Estimated by a model fitted to DFT

ordered ferroelectric Hf0.5Zr0.5O2 in Pc, No. 7, interstitial Ta (Ta_i) diffusion, q=+5 by ML-predicted hybrid DFT (HSE06) → migration barrier 2.54 eV